Surrogate-model predictions for known or invented materials.

amorphous Te0.61Se0.34As0.05 / ML-r2SCAN+rVV10 (remark: a learned potential made the glass) / density: 5.30 g/cm³
amorphous Sn0.67Ga0.28Ge0.05O1.86 / ML-r2SCAN+rVV10 (remark: a learned potential made the glass) / density: 6.21 g/cm³
amorphous Ca0.41Zr0.34Si0.17Y0.08O1.55 / ML-r2SCAN+rVV10 (remark: a learned potential made the glass) / density: 3.96 g/cm³
Ta0.47B0.24W0.18Ni0.11 glass / ML-r²SCAN (remark: a learned potential made the glass) / density: 15.04 g/cm³
amorphous Hf63Zn32Bi5 oxide / ML-r2SCAN+rVV10 (remark: a learned potential made the glass) / density: 8.60 g/cm³
amorphous Co74Ga14Hf12 / ML-r²SCAN (remark: a learned potential made the glass) / density: 10.00 g/cm³
Fe0.68P0.23C0.09 glass / ML-r²SCAN (remark: a learned potential made the glass) / density: 6.81 g/cm³
In0.49Co0.38Ni0.13 glass / ML-r²SCAN (remark: a learned potential made the glass) / density: 8.40 g/cm³
Zr0.41Mo0.34Co0.25 glass / ML-r²SCAN (remark: a learned potential made the glass) / density: 8.10 g/cm³
amorphous Nb0.88Zr0.1Al0.02Ox / ML-r2SCAN+rVV10 (remark: a learned potential made the glass) / density: 4.27 g/cm³
amorphous silicon boron oxynitride (Si0.8B0.2O0.834N0.711) / ML-r2SCAN+rVV10 (remark: a learned potential made the glass) / density: 2.52 g/cm³
amorphous Sb0.38Te0.29Ge0.25S0.08 / ML-r2SCAN+rVV10 (remark: a learned potential made the glass) / density: 5.58 g/cm³